{"compound": "orthorhombic As2 Ga6 Pu7 S4 Sc14", "space_group": "Imm2", "system": "Ga and S on each other's sites, charge: 0", "method": "ML-r2SCAN", "formation energy of a close antisite pair [eV]": 0.76}
{"compound": "(10-1)-oriented monoclinic F4 Mn1 Sn1 surface", "space_group": "C2/c", "method": "ML-r2SCAN+U", "surface energy per unit area [J m-2]": 0.31}
{"compound": "monoclinic ordered AgGaTe0.5Se1.5", "space_group": "C2", "system": "Sr_{Ag}", "method": "ML-r2SCAN+rVV10 with HSE06 band edges", "remark": "further charges may be stable", "ε(+/0) − Ev [eV]": 1.34}
{"compound": "melt-quenched amorphous Al2O3–SiO2–La2O3 (33.1 mol% Al2O3, 46.2 mol% SiO2, 20.8 mol% La2O3)", "method": "ML-r2SCAN+rVV10", "remark": "a learned potential made the glass", "formation energy [eV atom⁻¹]": -3.32}